ML-r2SCAN+rVV10 predicts that amorphous Nb66H22N12 at 2.310 g/cm³ (remark: a learned potential made the glass) has a tensile modulus of 172 GPa.

ML-DFT (r2SCAN) gives trigonal Ta₂La₃ScN₂ [P3m1] a plasma frequency of 2.89 eV.

an ML model of a dielectric-dependent hybrid + spin-orbit coupling gives the β-In₀.₂₅Ga₁.₇₅O₃/β-Al₁.₅In₀.₅O₃ heterojunction (substrate: β-In₀.₂₅Ga₁.₇₅O₃(001)) (remark: this method failed a lab check) a ΔE_v (β-In₀.₂₅Ga₁.₇₅O₃ relative to β-Al₁.₅In₀.₅O₃) of 0.30 eV.

ML-DFT (r2SCAN) gives monoclinic Bi₂PdSe₄O₁₂ [P2₁/c] a m_h* of 10.9 m_e.

ML-DFT (r2SCAN) predicts that PtLaAuS3 [Pnma] has a modulus of elasticity in shear of 21.5 GPa.

ML-DFT (r2SCAN) predicts that tetragonal Pd₂La₃B₂N₃ [I4/mmm] has a resistivity ρ at 300 K of 34.7 μΩ-cm.

ML-DFT (r2SCAN) predicts that AlN(101̄0) covered by WC has an interfacial energy per unit area (γ_int) of 3.90 J/m².

ML-DFT (r2SCAN) gives the (113) orthorhombic Hf₄SiP₂ surface [Cmcm] a work function of 3.93 eV.

ML-DFT (r2SCAN) gives ZnGaAlS4 [Pnma] a clamped-ion permittivity ε_∞ computed with the r2SCAN functional of 5.36.

ML-r2SCAN with HSE06 band edges gives AlN(101̄0) covered by V₃Si (remark: this method failed a lab check) an E_c − E_F at the interface of 2.45 eV.

ML-DFT (r2SCAN) predicts that the (101̄4) rhombohedral In₄ZnIr₂ surface [R3̄m] has a surface energy per unit area of 0.97 J/m².

ML-r2SCAN+rVV10 with HSE06 band edges predicts that the fcc Al(100)/orthorhombic KNbO₃(100) interface, coincidence cell 2 (remark: this method failed a lab check) has an E_c − E_F at the interface of 0.00 eV.

ML-r2SCAN+rVV10 with HSE06 band edges gives Fm-3m NaBr(110) on Cmc21 K2Se3(100) a ΔE_v (NaBr relative to K₂Se₃) of -1.97 eV.

ML-r2SCAN with HSE06's shift gives ZrAlON glass (29.3 at.% Zr, 8.8 at.% Al, 42.1 at.% O and 19.8 at.% N) (remark: a learned potential made the glass; this method failed a lab check) a predicted Tauc bandgap E_g of 3.47 eV.

ML-DFT (r2SCAN) gives cubic RuScLiTe [F4̄3m] a static dielectric constant of 35.1.

ML-HSE06 + spin-orbit coupling predicts that the In₀.₄₃₇₅Al₀.₄₃₇₅Ga₀.₁₂₅As/In₀.₅Ga₀.₅As₀.₆₂₅P₀.₃₇₅ heterojunction (substrate: GaAs(001)) (remark: this method failed a lab check) has a ΔE_v (In₀.₄₃₇₅Al₀.₄₃₇₅Ga₀.₁₂₅As relative to In₀.₅Ga₀.₅As₀.₆₂₅P₀.₃₇₅) of -0.05 eV.

ML-DFT (r2SCAN) predicts that rhombohedral CsHf₂P [R3̄m] has an enthalpy of formation of -0.51 eV per atom.

ML-DFT (r2SCAN) predicts that the (100) orthorhombic ZnRu₆Zr₅ surface [Immm] has a work function of 4.24 eV.

ML-DFT (r2SCAN) gives trigonal Hg₂Pt [P3̄m1] a plasma frequency of 6.75 eV.

ML-DFT (r2SCAN) predicts that the Mn–Al antisite pair in tetragonal Al₅MnZr [P4/mmm] (charge: 0) has an energy cost of swapping two nearby atoms of 0.97 eV.

ML-DFT (r2SCAN) predicts that BiPt on top of HfO₂, with 4.5 O/nm² at the interface (remark: a learned potential made the glass) has a W_sep (unrelaxed) of 1.93 J/m².

an ML model of a dielectric-dependent hybrid + spin-orbit coupling gives the KNbO₃/BaGeO₃ heterojunction (substrate: Ba₀.₅Pb₀.₅TiO₃(001)) (remark: this method failed a lab check) a ΔE_c (BaGeO₃ relative to KNbO₃) of -1.11 eV.

ML-r2SCAN, quasi-harmonic to first order predicts that Ra2LuPuO6 [Fm-3m] has a direction-averaged linear expansion coefficient α_L(300 K) computed with the r2SCAN functional of 8.7 ×10⁻⁶ K⁻¹.

ML-r2SCAN, quasi-harmonic to first order gives orthorhombic Ta₆Sc₂K₂Ge₂O₂₃ [P222] a direction-averaged linear expansion coefficient α_L(300 K) computed with the r2SCAN functional of 5.0 ×10⁻⁶ K⁻¹.